Crystal	Symmetry	System	Method	Remark	Result
LaLu3S6	P21/m	-	ML-r2SCAN	-	m$_h$* 0.74 m_0
K$_6$PbMgSc$_4$Se$_{12}$	P$\bar{1}$	-	ML-HSE06	-	ΔH$_f$ -1.51 eV atom⁻¹
half-Heusler LiAlGe(110)/trigonal La$_2$O$_3$(0001) heterointerface, lattice match 2	-	-	ML-r2SCAN+rVV10 with HSE06 band edges	-	VBO (LiAlGe relative to La$_2$O$_3$) 3.75 eV
BaPbSe2	R-3m	-	ML-r2SCAN+rVV10	-	G-modulus 24.2 GPa
Ta$_9$C$_5$	R$\bar{3}$m	migration of the carbon vacancy, path: the easiest	ML-r2SCAN on a learned potential's paths	-	activation barrier for hopping 4.00 eV
MoO$_3$	P2$_1$/c	(102) slab	ML-r2SCAN+U+rVV10	-	surface energy γ 0.55 J m⁻²
amorphous 42Y$_2$O$_3$–36.6Al$_2$O$_3$–21.4SiO$_2$ (mol%)	-	-	ML-r2SCAN	a learned potential made the glass	ΔE$_f$ -3.43 eV atom⁻¹
ZrNb$_2$C$_2$	C2/c	-	ML-r2SCAN+rVV10	-	estimated bandgap 0.00 eV